Surrogate-model predictions

Within estimated HSE06, indium at a germanium site beside an Al_Ge substitution in diamond-cubic Ge (space group Fd-3m) (remark: shallow levels aren't counted) is found to have a 0/-1 level, VBM-referenced of 0.15 eV.

Within estimated HSE06, Ge on the Al sublattice as a nearest neighbour of one F atom in an interstitial position in alpha-Al2O3 (space group R-3c) (remark: shallow levels aren't counted) is found to have a 0/-2 ionization level above the VBM of 5.85 eV.

Within surrogate HSE06, Y on Ga's site next to interstitial Mn in ZB GaAs (remark: shallow levels aren't counted) is found to have an energy of the +2/+1 transition above the valence band top of 0.33 eV.

Be in place of one Hf atom paired with P on the Si site in HfSiO4 (space group I41/amd) was studied in ML-predicted HSE06 (remark: shallow levels aren't counted), where its transition level above valence band (-1/-3) equals 6.18 eV.

The first-neighbour pair formed by Ca substituting for Zr and the La-on-Zr substitution in zircon-type ZrSiO4 was studied in ML-predicted HSE06 (remark: shallow levels aren't counted), where its 0/-1 thermodynamic level (from VBM) equals 0.69 eV.

Within ML-HSE06, a complex of I on the Se sublattice and Cl at an interstitial site at nearest-neighbour separation in bulk 2H-WSe2 (remark: shallow levels aren't counted) is found to have a ε(+1/0) referenced to the valence band edge of 0.87 eV.

Within surrogate HSE06, the 1NN complex of Na on the Si sublattice with F at a site normally held by O in α-quartz SiO2 (space group P3221) (remark: shallow levels aren't counted) is found to have a transition level for 0/-1 relative to the VBM of 2.33 eV.

The Mg_Ti substitutional defect and a single F atom replacing O on neighbouring sites in anatase (TiO2) was studied in ML-predicted HSE06 (remark: shallow levels aren't counted), where its transition level above valence band (+2/+1) equals 0.67 eV.

Within estimated HSE06, a complex of hafnium substituting for boron and silicon on the nitrogen site in bulk hexagonal BN (remark: shallow levels aren't counted) is found to have a thermodynamic charge transition level (+3/+2) from the valence band of 0.54 eV.

Within ML-estimated HSE06, Nb on La's site next to interstitial N in rhombohedral LaAlO3 (remark: shallow levels aren't counted) is found to have a transition level above valence band (-1/-2) of 4.98 eV.

Within ML-estimated HSE06, N on O's site next to a vacancy of Zr in m-ZrO2 (remark: shallow levels aren't counted) is found to have a -2/-3 ionization level above the VBM of 2.9 eV.

Within ML-HSE06, the nearest-neighbour configuration of the Au_Si substitutional defect and Ge substituting for C in 3C-SiC (remark: shallow levels aren't counted) is found to have a ε(+1/0) referenced to the valence band edge of 0.52 eV.

Within ML-predicted HSE06, a La atom occupying an Al site beside an As_N substitution in wurtzite AlN (remark: shallow levels aren't counted) is found to have a E(+1/0) − E_VBM of 1.68 eV.

Within surrogate HSE06, Na on Hf's site next to a vacancy of Hf in baddeleyite-type HfO2 (remark: shallow levels aren't counted) is found to have a transition level above valence band (-3/-5) of 2.52 eV.

Within ML-predicted HSE06, the Bi_Si-Na_i pair in silicon (remark: shallow levels aren't counted) is found to have a (+1/0) level measured from the valence band maximum of 0.95 eV.

Within ML-estimated HSE06, Ti on Mg's site next to interstitial Mg in rock-salt MgO (remark: shallow levels aren't counted) is found to have a 0/-1 thermodynamic level (from VBM) of 6.52 eV.

Within ML-estimated HSE06, N occupying one O site in the first coordination shell of one Ni atom in an interstitial position in β-Ga2O3 (space group C2/m) (remark: shallow levels aren't counted) is found to have a thermodynamic +2/+1 level above the valence band of 1.36 eV.

A single Si atom replacing Ge paired with one C atom in place of a host O atom at nearest-neighbour distance in tetragonal GeO2 was studied in ML-predicted HSE06 (remark: shallow levels aren't counted), where its thermodynamic charge transition level (0/-1) from the valence band equals 2.45 eV.

A single As vacancy and an interstitial Cu atom side by side in zinc-blende BAs was studied in ML-estimated HSE06 (remark: shallow levels aren't counted), where its location of ε(+2/+1) above the valence band edge equals 0.06 eV.

Within ML-estimated HSE06, the Na_Ca-P_Ca complex in α-CaF2 (remark: shallow levels aren't counted) is found to have a ε(+2/0) referenced to the valence band edge of 3.68 eV.

Within ML-estimated HSE06, a single Ni interstitial with a single Zr atom replacing Ga as its nearest neighbour in zinc-blende GaP (space group F-43m) (remark: shallow levels aren't counted) is found to have a 0/-1 charge-state transition energy above the VBM of 2.07 eV.

Within estimated HSE06, the Br_O-Sr_Hf pair in Hf0.5Zr0.5O2 in hafnia's polar orthorhombic form, with Hf and Zr in alternate (001) planes (remark: shallow levels aren't counted) is found to have a +4/+3 ionization level above the VBM of 0.36 eV.

The Be_C-Cl_i complex in C (space group Fd-3m) was studied in ML-estimated HSE06 (remark: shallow levels aren't counted), where its transition level above valence band (+1/0) equals 1.27 eV.

The 1NN complex of Ag substituting for Zn with substitutional C on the S site in zinc-blende ZnS was studied in ML-estimated HSE06 (remark: shallow levels aren't counted), where its +2/+1 level relative to the VBM equals 0.12 eV.